Surrogate-model predictions

At the ML-HSE level, Ca on B's site next to P on N's site in h-BN (P63/mmc) (remark: shallow levels aren't counted) shows a (4+/3+) CTL above the VBM of 0.06 eV.

At the ML-predicted r²SCAN level, zinc-vacancy-assisted migration of zinc-site beryllium in zincblende ZnTe (-2 charge state) shows a migration barrier of 1.52 eV.

According to ML-predicted HSE, the lithium-aluminum pair (Li_Ga–Al_Zn) in InGaZnO4 (P2/m, no. 10) (ordered alloy) has a complex binding energy (Al_Zn^{+} + Li_Ga^{2-} ⇌ (Al_Zn–Li_Ga)^{-}, isolated defects minus complex) of 0.87 eV.

According to surrogate r²SCAN, silicon-vacancy-assisted migration of silicon-site nickel in diamond-cubic Si (neutral) has a migration barrier of 1.26 eV.

According to surrogate HSE, the fluorine-tin pair (F_i–Sn_Ga) in wurtzite GaN (P63mc, no. 186) (remark: shallow levels aren't counted) has a (2+/0) CTL above the VBM of 0.12 eV.

According to estimated HSE, the nitrogen-yttrium pair (N_i–Y_Zr) in m-ZrO2 has a complex binding energy (Y_Zr^{-} + N_i^{2-} ⇌ (Y_Zr–N_i)^{3-}, isolated defects minus complex) of -0.21 eV.

According to estimated HSE, a pair made of the vanadium interstitial and an aluminum-on-silicon substitution in alpha-quartz SiO2 (P3221, no. 154) (remark: shallow levels aren't counted) has a (2+/+) CTL above the VBM of 0.07 eV.

At the estimated HSE level, the nickel-carbon pair (Ni_i–C_i) in 4H-SiC shows a complex binding energy (C_i^{-} + Ni_i^{0} ⇌ (C_i–Ni_i)^{-}, isolated defects minus complex) of 1.59 eV.

According to surrogate HSE, the copper-arsenic pair (Cu_i–As_F) in CaF2 (Fm-3m, no. 225) (remark: shallow levels aren't counted) has a (6+/5+) CTL below the CBM of 7.91 eV.

According to ML-HSE, the carbon-antimony pair (C_i–Sb_Ge) in Ge-I has a complex binding energy (n-type limit, E_F = E_c, isolated defects minus complex) of 0.55 eV.

At the ML-predicted HSE level, Zn on Al's site next to Zn on Al's site in wurtzite AlN (P63mc) (remark: shallow levels aren't counted) shows a (+/0) CTL above the VBM of 0.15 eV.

According to ML-HSE, the zirconium-chlorine pair (Zr_Zn–Cl_Se) in sphalerite ZnSe has a complex binding energy (E_F = E_v + E_g/2, isolated defects minus complex) of -0.82 eV.

At the ML-predicted HSE level, vanadium migration by the interstitial mechanism in ZnS (F-43m) (zinc-blende, charge +2) shows a migration barrier of 1.27 eV.

At the ML-estimated HSE level, the iron-germanium pair (Fe_i–Ge_C) in cubic diamond (C) shows a complex binding energy (Ge_C^{0} + Fe_i^{2+} ⇌ (Ge_C–Fe_i)^{2+}, isolated defects minus complex) of 0.37 eV.

According to surrogate HSE, the oxygen-silver pair (O_i–Ag_Cd) in zincblende CdTe (F-43m, no. 216) has a complex binding energy (Ag_Cd^{0} + O_i^{+} ⇌ (Ag_Cd–O_i)^{+}, isolated defects minus complex) of 0.25 eV.

According to ML-predicted HSE, the silicon-iron pair (Si_Ga–Fe_Ga) in zincblende GaSb has a complex binding energy (neutral defects, isolated defects minus complex) of 1.01 eV.

According to ML-estimated HSE, the tantalum-antimony pair (Ta_Ga–Sb_Ga) in zincblende GaP (F-43m, no. 216) (remark: shallow levels aren't counted) has a (2+/+) CTL above the VBM of 1.21 eV.

At the ML-predicted r²SCAN level, Na_i diffusion in rocksalt MgO (+1 charge state) shows a migration barrier of 1.18 eV.

At the estimated HSE level, the hydrogen-silicon pair (H_i–Si_Zr) in ordered Hf0.5Zr0.5O2 (Pc, no. 7) (ordered alloy) shows a complex binding energy (Si_Zr^{0} + H_i^{+} ⇌ (Si_Zr–H_i)^{+}, isolated defects minus complex) of 0.76 eV.

According to ML-estimated HSE, Ta on W's site next to Ta on W's site in 2H-WS2 (P63/mmc) has a complex binding energy (neutral defects, isolated defects minus complex) of -0.63 eV.

At the estimated HSE level, I on As's site next to interstitial Cr in cubic BAs (F-43m) shows a complex binding energy (n-type limit, E_F = E_c, isolated defects minus complex) of 0.63 eV.

According to ML-estimated HSE, the selenium-lanthanum pair (Se_N–La_Si) in Si2N2O (Cmc21, no. 36) has a complex binding energy (La_Si^{0} + Se_N^{+} ⇌ (La_Si–Se_N)^{+}, isolated defects minus complex) of 0.84 eV.

At the ML-HSE level, the potassium-carbon pair (K_i–C_La) in A-type La2O3 (remark: shallow levels aren't counted) shows a (3-/4-) CTL above the VBM of 4.18 eV.

According to ML-HSE, interstitial vanadium diffusion in monoclinic HfO2 (neutral) has a migration barrier of 2.64 eV.